Surrogate-model predictions

ML-HSE06 gives La on B's site next to Si on B's site in BN (F-43m) (remark: shallow levels aren't counted) a transition level below conduction band (+2/+1) of 5.42 eV. surrogate HSE06 predicts that Mg on Ga's site next to P on Ga's site in β-Ga2O3 (C2/m) (remark: shallow levels aren't counted) has a transition level below conduction band (+1/-1) of 0.11 eV. ML-predicted HSE06 predicts that the v$_{\mathrm{Ga}}$–v$_{\mathrm{Ga}}$ pair in alpha-GaN (remark: shallow levels aren't counted) has a transition level below conduction band (0/-1) of 1.6 eV.